Estimated by a model fitted to DFT

Crystal & Symmetry & Case & Functional & Binding energy (positive if they attract) (Ta_Hf(-1) + Li_i(+1) → Ta_Hf–Li_i(0)) [eV] \\
\hline
o-HfO$_{2}$ & Pca2$_{1}$, no. 29 & complex formed by tantalum substituting for hafnium and interstitial lithium & ML-hybrid DFT (HSE06) & 0.55 \\